Estimates from a network trained on simulations for known or invented materials (not calculations).

[ML-HSE06] Cs₂PtCl₆ (caesium hexachloroplatinate) (space group Fm-3m), Te incorporated on the Cl sublattice (Te_Cl) (remark: further charges may be stable): (0/-1) level's depth below the conduction band minimum = 0.32 eV
[ML-HSE06] Zr₂N₂Se (space group P6₃/mmc), N-on-Se antisite (N_Se) (remark: further charges may be stable): (0/-1) level's depth below the conduction band minimum = 1.13 eV
[ML-HSE06] SrCaMgP₂ (space group Cmc2₁), Li incorporated on the Ca sublattice (Li_Ca) (remark: further charges may be stable): (0/-1) level's depth below the conduction band minimum = 1.59 eV
[ML-DD-RSH-CAM] Zn4TeSeS2 (space group P-4m2), Li on Zn's site (remark: further charges may be stable): (0/-1) level's depth below the conduction band minimum = 2.08 eV
[ML-HSE06] MgBi₂O₄ (space group C2/c), O interstitial (Oᵢ) (remark: further charges may be stable): (0/-1) level's depth below the conduction band minimum = 1.67 eV
[ML-r²SCAN+rVV10 with HSE06 band edges] ordered Hg₀.₂₅Zn₀.₇₅Te (space group Pmn2₁), Li incorporated on the Zn sublattice (Li_Zn) (remark: further charges may be stable): (0/-1) level's depth below the conduction band minimum = 1.61 eV
[ML-r²SCAN+rVV10 with HSE06 band edges] NaSmSe2 (space group R-3m), P on Se's site (remark: further charges may be stable; 4f levels left out): (0/-1) level's depth below the conduction band minimum = 1.69 eV
[ML-r²SCAN with HSE06 band edges] LiAl3Bi2Se2 (space group Pm), C on Bi's site (remark: further charges may be stable): (0/-1) level's depth below the conduction band minimum = 1.31 eV
[ML-r²SCAN with HSE06 band edges] Nd₃GaS₆ (space group Cmc2₁), Nd interstitial (Ndᵢ) (remark: further charges may be stable; 4f levels left out): (0/-1) level's depth below the conduction band minimum = 0.21 eV
[ML-DD-RSH-CAM] ordered Mg₀.₅Zn₀.₅S (space group Pmn2₁), S vacancy (V_S) (remark: further charges may be stable): (0/-1) level's depth below the conduction band minimum = 0.55 eV
[ML-HSE06] La₄Al₂O₉ (space group P2₁/c), N incorporated on the O sublattice (N_O) (remark: further charges may be stable): (0/-1) level's depth below the conduction band minimum = 3.49 eV
[ML-r²SCAN with HSE06 band edges] ZnSiAsP (space group I212121), Al on Si's site (remark: further charges may be stable): (0/-1) level's depth below the conduction band minimum = 1.77 eV